Estimates, from a fitted model

ML-estimated formation energy [eV/at.]
PtBr4, -0.36
Sn3F10, -2.50
NbGeIr2, -0.47
KHoH2Mo2O9, -2.24
CePd4Ga8, -0.62
KSe2, -0.73
SeO4, -0.20
MoSb2, -0.09
Lu2Ni, -0.37
GePt3, -0.40
EuNb2I13, -0.70
Cs2KErF6, -3.59
ErInO3 [Pnma, no. 62], -2.93
Co0.86Cr0.14S, -0.58
Be1.2Ni0.8C, -0.14
AgNb3, 0.07
SnPd2, -0.60
CSe, 0.64
Nd2Tl4CdI12, -1.07
Be2NbN3 [Fm-3m, no. 225], -1.11
CuSO3, -1.14
GeO, -1.41
C6Br6 [P2_1/c, no. 14], 0.09
Cd2N6, 0.53
IrH2PbO4, -0.99
RbBrF4, -1.68
MnI, -0.51
HfAl0.16Zn2.84, -0.30
Nd2Sn2O5, -2.71
Ba2CeMgO5, -3.31
NaN, -0.09
HfO, -2.80